Machine-learning estimates, not calculations

{"compound": "4H-SiC", "system": "nearest-neighbour pair of the P_C substitutional defect and the Bi-on-C substitution", "method": "ML-predicted HSE06", "binding energy with pair and constituents neutral [eV]": 0.88}
{"compound": "monoclinic HfO2", "system": "nearest-neighbor pair of tellurium on the oxygen site and a silicon atom occupying a hafnium site", "method": "estimated HSE06", "binding energy (attraction positive) for Si_Hf(0) + Te_O(+2) → Si_Hf–Te_O(+2) [eV]": 2.51}